Machine-learning estimates for possibly hypothetical materials

La2Y2Er3Lu3C12 [Cm], (100) surface; ML-DFT (r2SCAN); surface energy per unit area: 1.04 J m-2
GeNa$_2$Se$_7$SiZn [P2$_1$]; ML-r2SCAN+rVV10; electron band mass: 0.91 m0
BeCuGaSe$_3$ [Cm], Se vacancy (V$_{Se}$); ML-hybrid DFT (HSE06) (remark: further charges may be stable); (-/0) acceptor level above the valence band: 1.27 eV
Ag$_2$As$_3$Nd$_5$O$_5$Se$_2$Zn$_3$ [P-1]; ML-DFT (r2SCAN); electron band mass: 0.41 m0